Estimated by a model fitted to DFT

- TaMoN (001) [P4/nmm]/CaIr2P2 (10-10) [P3221] interface: surrogate r²SCAN+rVV10 (remark: this method failed a lab check: work of separation) work of separation 1.5 J/m^2
- TaN (10-11) [P-62m]/Pt (110) [Fm-3m] interface: surrogate r²SCAN+rVV10 work of separation 4.02 J/m^2